formula & symmetry & case & method & remark & result \\
\hline
MnCeBa$_{3}$S$_{6}$ & R$\bar{3}$c, rhombohedral & La$_{\mathrm{Ba}}$, at the allowed chemical potentials that minimize its formation energy & ML-r2SCAN+rVV10 with HSE06 band edges & further charges may be stable & formation energy with Fermi level in mid gap -0.19 eV \\
Bi$_{2}$Rb$_{3}$F$_{9}$ & P$\bar{3}$m1, trigonal & H$_{\mathrm{i}}$, at the allowed chemical potentials that minimize its formation energy & ML-r2SCAN+rVV10 with HSE06 band edges & further charges may be stable & formation energy with Fermi level in mid gap 1.22 eV \\
Ca9Al2B4P12 & C2/c & Se on Ca's site, in the growth that favours it most & ML-r2SCAN with HSE06 band edges & further charges may be stable & formation energy with Fermi level in mid gap 2.51 eV \\
AgGdP2S6 & P-1 & Gd vacancy, in the growth that favours it most & ML-r2SCAN+rVV10 with HSE06 band edges & further charges may be stable & formation energy with Fermi level in mid gap 0.68 eV \\
SnMg$_{6}$O$_{8}$ & Fm$\bar{3}$m, cubic & Sn$_{\mathrm{i}}$, at the allowed chemical potentials that minimize its formation energy & ML-r2SCAN with HSE06 band edges & further charges may be stable & formation energy with Fermi level in mid gap 1.36 eV \\
Mg$_{2}$GeO$_{4}$ & Pnma, orthorhombic & F$_{\mathrm{O}}$, at the allowed chemical potentials that minimize its formation energy & ML-r2SCAN with HSE06 band edges & further charges may be stable & formation energy with Fermi level in mid gap 0.57 eV \\
WN$_{2}$ & P6$_{4}$22, hexagonal & P$_{\mathrm{W}}$ & an ML model of the study of a defect (r2SCAN, against HSE06's band edges) & further charges may be stable & defect's formation energy in mid-gap, under the growth that favours it 1.33 eV \\
RaSr3Ti4O12 & I4mm & Ra vacancy, in the growth that favours it most & ML-r2SCAN with HSE06 band edges & further charges may be stable & formation energy with Fermi level in mid gap 1.14 eV \\
chalcopyrite GaAgTe$_{2}$ & - & Se$_{\mathrm{Te}}$, at the allowed chemical potentials that minimize its formation energy & ML-r2SCAN+rVV10 with HSE06 band edges & further charges may be stable & formation energy with Fermi level in mid gap 0.14 eV \\
BeCd$_{3}$Se$_{4}$ & P$\bar{4}$3m, cubic & Cu$_{\mathrm{Cd}}$, at the allowed chemical potentials that minimize its formation energy & ML-r2SCAN+rVV10 with HSE06 band edges & further charges may be stable & formation energy with Fermi level in mid gap 0.33 eV \\
Sr$_{3}$BO$_{3}$As & P6$_{3}$/mmc, hexagonal & Va$_{\mathrm{As}}$, at the allowed chemical potentials that minimize its formation energy & ML-r2SCAN with HSE06 band edges & further charges may be stable & formation energy with Fermi level in mid gap 1.18 eV \\
BeBaSe$_{2}$ & I$\bar{4}$2d, tetragonal & Bi$_{\mathrm{Se}}$, at the allowed chemical potentials that minimize its formation energy & ML-r2SCAN with HSE06 band edges & further charges may be stable & formation energy with Fermi level in mid gap 1.56 eV \\
TbTaO₄ (terbium tantalate) & C2/c & Ca substitutional on Tb (Ca_Tb), defect formation energy minimized over growth conditions & ML-r2SCAN with HSE06 band edges & further charges may be stable & formation energy with Fermi level in mid gap -0.17 eV \\
Bi$_{2}$Si$_{2}$O$_{7}$ & C2/m, monoclinic & Pb$_{\mathrm{Bi}}$, at the allowed chemical potentials that minimize its formation energy & ML-r2SCAN with HSE06 band edges & further charges may be stable & formation energy with Fermi level in mid gap -0.15 eV \\
CdCaTe$_{2}$ & Cm, monoclinic & Va$_{\mathrm{Ca}}$, at the allowed chemical potentials that minimize its formation energy & ML-r2SCAN+rVV10 with HSE06 band edges & further charges may be stable & formation energy with Fermi level in mid gap 1.13 eV \\
CsKLiVO4 & P3 & interstitial H, in the growth that favours it most & ML-r2SCAN+rVV10 with HSE06 band edges & further charges may be stable & formation energy with Fermi level in mid gap 0.88 eV \\